Machine-learning estimates for known or invented materials (not calculations)

ZrRuP (Pnma)
functional: ML-r²SCAN
resistivity–mean free path product (ρλ): 17.7 ×10⁻¹⁶ Ω m²